Surrogate-model predictions

- monoclinic ZrO₂ in P2₁/c, Fe–Na complex (Fe_Zr–Na_Zr): ML-hybrid DFT (HSE06) complex binding energy (Fermi level at the host's own trapped hole's level, positive if bound) -0.08 eV
- 4H-SiC, Pd–vacancy complex (Pd_Si–V_C): ML-hybrid DFT (HSE06) complex binding energy (Fermi energy at the valence band edge, positive if bound) 1.48 eV
- diamond-cubic Ge in Fd-3m, Au on Ge's site next to Sn on Ge's site: ML-predicted hybrid DFT (HSE06) complex binding energy (Fermi energy at mid-gap, positive if bound) 0.18 eV
- baddeleyite-type HfO₂, Be–Co complex (Be_Hf–Coᵢ): estimated hybrid DFT (HSE06) complex binding energy ((Be_Hf–Coᵢ)³⁺ formed from Be_Hf⁰ + Coᵢ³⁺, positive if bound) 1.91 eV